Neural-network predictions:

| compound | symmetry | system | functional | result |
|---|---|---|---|---|
| ScMg2Ag | F-43m | - | ML-r2SCAN | ΔHf -0.12 eV atom⁻¹ |
| CaF2(110) grown on monoclinic Ba2ZrO4(10-1) | - | - | ML-r2SCAN+rVV10 with HSE06 band edges | valence-band offset (CaF2 minus Ba2ZrO4) -3.13 eV |
| Hf4InC2Zn | P-6m2 | - | ML-r2SCAN | bulk modulus B 137 GPa |
| Cs2Sc2US6 | C2/m | - | ML-r2SCAN+rVV10 | effective mass of electrons 6.8 m₀ |
| La2NiGaO6 | C2/m | - | ML-r2SCAN+U | effective mass of electrons 1.44 m₀ |
| LaCa13 | Fm-3c | neutral V_La, μ_La at the La-rich limit | ML-r2SCAN | formation enthalpy 1.26 eV |
| ZnS | I4 | (110) surface | ML-r2SCAN | surface energy σ 0.45 J m-2 |
| FrAgLi2Cl4 | I222 | - | ML-HSE06 | estimated energy band gap 4.58 eV |